Surrogate-model predictions.

Crystal; Symmetry; Method; Energy of formation [eV/atom]
Cs2Hf12N15; #12; ML-r²SCAN; -1.8
GaBa16Sn7Ge8As32; #81; ML-r²SCAN; -0.8
Cr2CuSn4; #166; ML-r²SCAN; 0.1
Zr2CoZn3; #166; ML-r2SCAN+rVV10; -0.3
La2YCu; P4mm; ML-r²SCAN; -0.1
Hg3Ge2B2Cl2O9; #14; ML-r²SCAN; -1.5
NaPdPaTe3; #63; ML-r2SCAN+rVV10; -0.9
Ca3VO; #221; ML-r²SCAN; -1.1
W5O2P6; #186; ML-HSE06; -0.7
Ag2GeTeSe2; #44; ML-r2SCAN+rVV10; -0.1
Ti2Mn11Al3Te22; #6; ML-r2SCAN+rVV10; -0.5
Rh2InSi; #62; ML-r²SCAN; -0.7